Surrogate-model predictions for possibly hypothetical materials (not first-principles results):

1. ErLuO2(O2) in No. 8: ML-r2SCAN high-frequency dielectric constant ε∞ (r2SCAN) 4.0
2. Cs2Ba3Dy4N2O14 in No. 15: ML-r2SCAN average electron effective mass 4 m0
3. Fm-3m Al(110) on Pnma YAlO3(100): ML-r2SCAN+rVV10 with HSE06 band edges (remark: this method failed a lab check) Ec − EF at the interface 2.7 eV
4. K6AlBPb3O12 in No. 62: ML-r2SCAN (remark: without LO-TO splitting) highest-frequency Γ mode without LO–TO splitting 1056 cm⁻¹
5. CsTmCdSe3 in Cmcm: ML-r2SCAN+rVV10 shear modulus μ 18 GPa
6. CeCu6O8Br (110) surface in No. 225: ML-PBEsol work function Φ 5.6 eV
7. O2Cu3Ga in No. 166: ML-r2SCAN E_form -0.7 eV per atom
8. YAuAl3 in No. 63: ML-r2SCAN compression modulus 99 GPa
9. CaSc2GeO6 in No. 146, vacant Ge site (VGe): ML-HSE06 (remark: further charges may be stable) donor level (+/0) above Ev 1.4 eV
10. SrMn(CO3)2 in No. 148: ML-r2SCAN+U hole effective mass 7 m0
11. TlSiGe2Te3Se3 in I4: ML-r2SCAN, quasi-harmonic to first order direction-averaged linear expansion coefficient αL(300 K) computed with the r2SCAN functional 19 ppm/K
12. amorphous Si17As11Sb11S61: ML-r2SCAN+D3 (remark: a learned potential made the glass) formation energy E_f -0.4 eV per atom
13. LaAl2As3 in R3m, temperature: 300: ML-r2SCAN mean κ_lat at room temperature with no phonon–isotope scattering (r2SCAN phonon BTE) 6 W/m·K
14. Fm-3m Pd(110) on Pm-3m BaSnO3(100), fit 2: ML-r2SCAN+rVV10 with HSE06 band edges (remark: this method failed a lab check) Ec − EF at the interface 0.3 eV
15. Ti3AsS3 in P63/m: ML-r2SCAN compression modulus 67 GPa
16. Ni(111) coating on LaScO3(100) (orthorhombic perovskite type): ML-r2SCAN+rVV10 with HSE06 band edges Ec − EF at the interface 2.4 eV
17. TiAl(101) on NbC(110) (rock salt structure): ML-r2SCAN+rVV10 (remark: this method failed a lab check) ideal work of separation (W_sep) 4.4 J m⁻²
18. VPd6In in No. 123: ML-r2SCAN compression modulus 173 GPa
19. Ga0.1875In0.8125P/Ga0.375In0.625P heterojunction, (001) orientation, at the in-plane lattice constant of GaAs0.5Sb0.5: ML-HSE06 + SOC (remark: this method failed a lab check) CBM of In0.625Ga0.375P relative to In0.8125Ga0.1875P 0.1 eV
20. Pb2Pt2O7 in Fd-3m: ML-r2SCAN compression modulus 175 GPa
21. MoSeS in No. 186, Nb at the Mo position (NbMo), in the growth regime where the defect forms most readily: ML-r2SCAN+rVV10 with HSE06 band edges (remark: further charges may be stable) formation energy (EF = Eg/2) -0.4 eV
22. Ti2TcO6 in No. 58, neutral vacant O site (VO), under oxygen-rich conditions: ML-r2SCAN formation enthalpy 4.4 eV
23. CaO in No. 225, Zn at the Ca position (ZnCa), in the growth regime where the defect forms most readily: ML-r2SCAN with HSE06 band edges (remark: further charges may be stable) formation energy (EF = Eg/2) 1.1 eV
24. Ti3AlRu4 in No. 47: ML-r2SCAN shear modulus μ 116 GPa